germanium–AlP0.75As0.25 heterointerface on GaAs(110)
functional: ML-HSE06+SOC
remark: this method failed a lab check
VBM of Ge relative to AlAs0.25P0.75: 1.49 eV

In0.8125Al0.1875As0.8125P0.1875/In0.5625Al0.4375P on In0.375Al0.625As(001)
functional: ML-HSE06+SOC
remark: this method failed a lab check
VBM of In0.8125Al0.1875As0.8125P0.1875 relative to In0.5625Al0.4375P: 0.53 eV

Al0.875Ga0.125As0.1875P0.8125–Al0.6875Ga0.3125As0.4375P0.5625 heterointerface on GaAs(001)
functional: ML-HSE06+SOC
remark: this method failed a lab check
VBM of Al0.875Ga0.125As0.1875P0.8125 relative to Al0.6875Ga0.3125As0.4375P0.5625: -0.19 eV

indium phosphide–Al0.25In0.75As heterointerface on InAs0.875P0.125(001)
functional: ML-HSE06+SOC
remark: this method failed a lab check
VBM of InP relative to In0.75Al0.25As: -0.20 eV

germanium–In0.625Al0.375As0.125P0.875 heterointerface on AlAs0.9375P0.0625(001)
functional: ML-HSE06+SOC
remark: this method failed a lab check
VBM of Ge relative to In0.625Al0.375As0.125P0.875: 1.06 eV

gallium arsenide–In0.5Al0.1875Ga0.3125As heterointerface on Ge(110)
functional: ML-HSE06+SOC
remark: this method failed a lab check
VBM of GaAs relative to In0.5Al0.1875Ga0.3125As: -0.12 eV

Zn0.25Cd0.5Mg0.25Se/In0.5Al0.5As0.0625P0.9375 on GaAs(110)
functional: ML-HSE06+SOC
remark: this method failed a lab check
VBM of Zn0.25Cd0.5Mg0.25Se relative to In0.5Al0.5As0.0625P0.9375: -0.25 eV

Zn0.4375Hg0.5625Te–Ga0.5In0.5Sb heterointerface on Hg0.375Mg0.625Te(001)
functional: ML-HSE06+SOC
remark: this method failed a lab check
VBM of Hg0.5625Zn0.4375Te relative to In0.5Ga0.5Sb: -0.33 eV

Ga0.75In0.25N–In0.3125Al0.1875Ga0.5N heterointerface on GaN(0001)
functional: ML-HSE06+SOC
remark: this method failed a lab check
VBM of In0.25Ga0.75N relative to In0.3125Al0.1875Ga0.5N: 0.08 eV

In0.3125Al0.1875Ga0.5P/Ge on Si0.25Ge0.75(001)
functional: ML-HSE06+SOC
remark: this method failed a lab check
VBM of In0.3125Al0.1875Ga0.5P relative to Ge: -1.11 eV

Cd0.875Hg0.125Te–magnesium telluride heterointerface on InSb(110)
functional: ML-HSE06+SOC
remark: this method failed a lab check
VBM of Hg0.125Cd0.875Te relative to MgTe: 0.77 eV

Ga0.5625In0.4375P–In0.625Ga0.375As0.875P0.125 heterointerface on CdS0.125Se0.875(001)
functional: ML-HSE06+SOC
remark: this method failed a lab check
VBM of In0.4375Ga0.5625P relative to In0.625Ga0.375As0.875P0.125: -0.15 eV

Ga0.4375Al0.5625P–Hg0.0625Zn0.9375S0.6875Te0.3125 heterointerface on GaAs(001)
functional: ML-HSE06+SOC
remark: this method failed a lab check
VBM of Al0.5625Ga0.4375P relative to Hg0.0625Zn0.9375S0.6875Te0.3125: -0.08 eV

Ga0.5Al0.5As–GaP0.4375As0.5625 heterointerface on GaAs(110)
functional: ML-HSE06+SOC
remark: this method failed a lab check
VBM of Al0.5Ga0.5As relative to GaAs0.5625P0.4375: -0.15 eV

aluminum phosphide–In0.1875Al0.25Ga0.5625As0.5P0.5 heterointerface on AlP(001)
functional: ML-HSE06+SOC
remark: this method failed a lab check
VBM of AlP relative to In0.1875Al0.25Ga0.5625As0.5P0.5: -0.92 eV

Al0.3125In0.6875Sb–aluminum antimonide heterointerface on InAs(001)
functional: ML-HSE06+SOC
remark: this method failed a lab check
VBM of In0.6875Al0.3125Sb relative to AlSb: 0.51 eV